Estimates from a network trained on simulations:

La₄InAu₃Sr₂ in P4̄m2 by ML-r²SCAN => lowest of the three principal unscreened plasma energies 1.96 eV
Zn₄CaSi₂ in Cmmm by ML-r²SCAN => lowest of the three principal unscreened plasma energies 5.03 eV
Nb₂Y₃N₆ in I4/mmm by ML-r²SCAN => lowest of the three principal unscreened plasma energies 0.52 eV
Cu₃Ni₂Fe₃ in P4mm by ML-r²SCAN => lowest of the three principal unscreened plasma energies 5.73 eV
Rh₅Pd₂Ir₄Mg₅ in Cm by ML-r²SCAN => lowest of the three principal unscreened plasma energies 2.44 eV
RuZrP in I4/mmm by ML-r²SCAN => lowest of the three principal unscreened plasma energies 3.10 eV
Sc₄RhNi in P4/mmm by ML-r²SCAN => lowest of the three principal unscreened plasma energies 2.94 eV
Hf2NbVGe2 in Immm by ML-r²SCAN => lowest of the three principal unscreened plasma energies 3.30 eV